Machine-learning estimates, not calculations

Formula & Space group & Case & Theory & Remark & Result \\
\hline
HfO2 & P21/c & Re migration by the vacancy mechanism, monoclinic, on Hf's site, paired with a vacancy of Hf, charge -3 & surrogate r2SCAN & - & rate-limiting migration barrier 3.44 eV \\
molybdenite (MoS2) & P63/mmc & Be on Mo's site next to interstitial Mn & ML-predicted HSE06 & - & binding energy with pair and constituents neutral 3.85 eV \\
bixbyite In2O3 & - & substitutional Lu on the In site as a nearest neighbour of C at an interstitial site & estimated HSE06 & - & binding energy (attraction positive) for Lu_In(0) + C_i(+2) → Lu_In–C_i(+2) 0.2 eV \\
BAs & F-43m & interstitial La atoms with charge +3, zinc-blende & ML-r2SCAN & - & rate-limiting migration barrier 2.31 eV \\
Al2O3 & C2/m & bromine migration by the vacancy mechanism, θ-phase, on O's site, paired with a vacancy of O, charge +1 & ML-predicted HSE06 & - & migration barrier 4.37 eV \\
InGaZnO4 & P2/m & Hf at a Zn site next to a F atom at an interstitial site, an ordered alloy & ML-estimated HSE06 & shallow levels aren't counted & (+2/+1) level measured from the valence band maximum 0.24 eV \\
hafnon, HfSiO4 & - & complex of one W atom in place of a host Hf atom and substitutional Be on the Si site at nearest-neighbour separation & ML-predicted HSE06 & shallow levels aren't counted & ε(-1/-2) above the valence band maximum 4.55 eV \\
C & Fd-3m & complex of the Be interstitial and As occupying one C site at nearest-neighbour separation & ML-estimated HSE06 & - & binding energy (positive if they attract) (between neutral defects) 0.92 eV \\
rutile TiO2 & - & nearest-neighbor pair of scandium substituting for titanium and a lanthanum atom occupying a titanium site & ML-HSE06 & - & binding energy (attraction positive) for La_Ti(+1) + Sc_Ti(-1) → La_Ti–Sc_Ti(0) 0.39 eV \\
GaAs & F-43m & Fe hopping via vacancies, zinc-blende, on Ga's site, paired with a vacancy of Ga, charge -5 & ML-HSE06 & - & migration enthalpy 1.96 eV \\
cuprite Cu2O & - & 0 state of the interstitial Pd atom & ML-HSE06 & - & energy barrier for diffusion (excluding formation) 0.58 eV \\
cubic ZnSe & - & single P atom replacing Se adjacent to Mg substituting for Zn & surrogate HSE06 & - & complex binding energy with E_F at the valence band's top 0.23 eV \\
ZnTe & - & interstitial Be in the +2 charge state, zinc-blende & surrogate r2SCAN & - & migration barrier 0.55 eV \\
monoclinic ZrO2 & - & In on Zr's site next to interstitial C & surrogate HSE06 & - & binding energy for E_F pinned at the host's own trapped hole's level 0.75 eV \\
zinc-blende InP & F-43m & Ca on In's site next to O on P's site & ML-HSE06 & - & binding energy for E_F pinned at mid-gap 1.19 eV \\
fluorite CaF2 & - & Sn in interstitial configuration [+4] & ML-estimated r2SCAN & - & migration enthalpy 2.68 eV \\
rock-salt MgO & - & complex of Ge at a Mg site and Na replacing a Mg atom & ML-estimated HSE06 & shallow levels aren't counted & +1/-1 thermodynamic level (from VBM) 4.68 eV \\
HfZrO4 & Pc & Mg migration by the interstitial mechanism, ordered ferroelectric, charge 0 & ML-estimated r2SCAN & - & kinetic barrier to long-range diffusion 1.89 eV \\
cubic AlAs & - & Ga_Al-P_Al complex & ML-estimated HSE06 & shallow levels aren't counted & +2/+1 level relative to the VBM 1.13 eV \\
zinc-blende GaP & - & Te on P's site next to interstitial Cu & estimated HSE06 & shallow levels aren't counted & transition level for +2/0 relative to the VBM 1.47 eV \\
litharge-type SnO & - & Mn occupying one Sn site next to Ga on the Sn sublattice & ML-predicted HSE06 & - & binding energy of the neutral pair 0.34 eV \\
2H-WSe2 & P63/mmc & Mo_W substitutional defect in the first coordination shell of Sr at a site normally held by W & surrogate HSE06 & shallow levels aren't counted & position of the +1/0 level above the VBM 0.1 eV \\
Y3Al5O12 & Ia-3d & S migration by the interstitial mechanism, garnet, charge 0 & ML-estimated r2SCAN & - & migration barrier 0.64 eV \\
wurtzite GaN & - & Ag_Ga-B_Ga complex & ML-predicted HSE06 & - & binding energy (positive if they attract) (Fermi level at mid-gap) 0.49 eV \\